compound	symmetry	theory	result
monoclinic ordered Cs1.5Na0.5MgTiS4	Cm, #8	ML-r2SCAN shifted to the HSE06 gap	efficiency of an ideal solar cell 0.5 μm thick by direct absorption 3.0 %
tetragonal Ag2CuAu3Sn4	P-4m2, #115	ML-r2SCAN	density 10.6 g/cm³